Surrogate-model predictions for materials that may not exist:

| Compound | Symmetry | Method | Limiting efficiency of a 0.5-micrometre-thick solar cell based on the direct absorption spectrum [%] |
|---|---|---|---|
| CaF8In2 | C2/m | ML-r²SCAN shifted to the HSE06 gap | 0.0 |